Rough figures, taken from calculations and perturbed at random

Within approximate HSE06, a complex of tungsten at the hafnium position and lanthanum at the hafnium position in ordered Hf0.5Zr0.5O2 (space group Pc) (atomically ordered alloy) is found to have a (1+/0) donor level above the valence band of 3.48 eV.
A complex of nitrogen in an interstitial position and hydrogen in an interstitial position in monoclinic hafnia was studied in approximate HSE06 (remark: H_i–N_i can rearrange into a lower defect), where its (3+/2+) triple donor level above the valence band equals 2.03 eV.
Within approximate HSE06, a complex of a monovacancy and a substitutional boron atom in C (carbon) (space group Fd-3m) (remark: B_C–v_C(-3) may not be converged) is found to have a (2-/3-) triple acceptor level above the valence band of 5.19 eV.
Within approximate HSE06, a complex of yttrium at the lanthanum position and silicon at the lanthanum position in hexagonal lanthana (remark: Si_La–Y_La(-1) has rearranged away from the named sites; the host may rearrange around Si_La–Y_La(-1)) is found to have a (1+/1-) transition level above the valence band of 4.77 eV.
A complex of nitrogen at the oxygen position and carbon at the oxygen position in corundum (aluminum oxide) was studied in approximate HSE06, where its (2+/1+) double donor level above the valence band equals 2.63 eV.
Within approximate HSE06, a complex of the nitrogen self-interstitial and iron at the gallium position in hexagonal gallium(III) nitride is found to have a (0/1-) acceptor level above the valence band of 2.84 eV.
Within approximate HSE06, a complex of sulfur at the oxygen position and sodium at the zinc position in wurtzite zinc(II) oxide (space group P6_3mc) (remark: Na_Zn–S_O(+5) can rearrange into a lower defect; the host may rearrange around Na_Zn–S_O(+5); Na_Zn–S_O(+5) may not be converged) is found to have a (5+/3+) transition level above the valence band of 0.55 eV.
Yttrium at the germanium position in α-quartz germania was studied in approximate HSE06 (remark: Y_Ge can rearrange into a lower defect), where its (0/1-) acceptor level above the valence band equals 1.54 eV.
A complex of a monovacancy and a substitutional bismuth atom in diamond cubic silicon was studied in approximate HSE06 (remark: at or just beyond a band edge in HSE06), where its (2+/1+) double donor level above the valence band equals 0.09 eV.
Within approximate HSE06, a complex of a molybdenum vacancy and tantalum at the molybdenum position in 2H-molybdenum disulphide (remark: Ta_Mo–v_Mo(-3) may not be converged) is found to have a (2-/3-) triple acceptor level above the valence band of 1.61 eV.
Mg on Si's site next to N on C's site in 4H-SiC (space group P63mc) was studied in approximate HSE06, where its (0/1-) acceptor level above the valence band equals 0.53 eV.
A complex of an indium vacancy and antisite phosphorus on the indium sublattice in ZB indium(III) phosphide was studied in approximate HSE06 (remark: P_In–v_In(+1) can rearrange into a lower defect; P_In–v_In can rearrange into a lower defect), where its (1+/0) donor level above the valence band equals 0.39 eV.
A complex of an antimony vacancy and tellurium at the antimony position in zinc-blende gallium antimonide (space group F-43m) was studied in approximate HSE06 (remark: Te_Sb–v_Sb(0) can rearrange into a lower defect; the host may rearrange around Te_Sb–v_Sb(0); Te_Sb–v_Sb can rearrange into a lower defect), where its (0/2-) transition level above the valence band equals -0.05 eV.
A complex of a nitrogen vacancy and hafnium at the aluminum position in wurtzite aluminum nitride (space group P6_3mc) was studied in approximate HSE06 (remark: Hf_Al–v_N(+4) may not be converged; at or just beyond a band edge in HSE06), where its (4+/3+) transition level above the valence band equals 0.33 eV.
Ta on Sn's site next to a vacancy of Sn in rutile SnO2 (space group P42/mnm) was studied in approximate HSE06 (remark: Ta_Sn–v_Sn(+2) can rearrange into a lower defect; the host may rearrange around Ta_Sn–v_Sn(+2); a lower state of Ta_Sn–v_Sn(+2) may be missing; Ta_Sn–v_Sn(+1) can rearrange into a lower defect; the host may rearrange around Ta_Sn–v_Sn(+1); Ta_Sn–v_Sn can rearrange into a lower defect), where its (2+/1+) double donor level above the valence band equals 1.57 eV.
Within approximate HSE06, the oxygen self-interstitial in InGaZnO4 (IGZO) (space group P2/m) (atomically ordered alloy) is found to have a (0/2-) transition level above the valence band of 2.93 eV.
Within approximate HSE06, a complex of molybdenum at the tungsten position and chlorine at the sulfur position in 2H-tungsten disulphide (remark: at or just beyond a band edge in HSE06) is found to have a (0/1-) acceptor level above the valence band of 1.66 eV.
Within approximate HSE06, a complex of yttrium at the zirconium position and niobium at the zirconium position in monoclinic zirconium dioxide is found to have a (1-/2-) double acceptor level above the valence band of 4.99 eV.
Lanthanum at the calcium position in α-calcium fluoride was studied in approximate HSE06 (remark: the host may rearrange around La_Ca(-1); the host may rearrange around La_Ca(-2); some electrons of La_Ca(-2) may be the host's own; a lower state of La_Ca(-2) may be missing), where its (1-/2-) double acceptor level above the valence band equals 9.64 eV.
A complex of a cadmium vacancy and bromine at the tellurium position in cubic cadmium telluride was studied in approximate HSE06, where its (1+/1-) transition level above the valence band equals 0.27 eV.
A complex of nitrogen at the oxygen position and nitrogen at the oxygen position in C-type yttria was studied in approximate HSE06 (remark: N_O–N_O(+4) may not be converged; the host may rearrange around N_O–N_O(+4)), where its (4+/3+) transition level above the valence band equals 0.65 eV.
Hf on Al's site next to N on O's site in rhombohedral LaAlO3 (space group R-3c) was studied in approximate HSE06 (remark: Hf_Al–N_O(+5) is lower with its parts further apart; Hf_Al–N_O(+5) may not be converged; Hf_Al–N_O(+4) has rearranged away from the named sites; Hf_Al–N_O(+4) may not be converged), where its (5+/4+) transition level above the valence band equals 0.27 eV.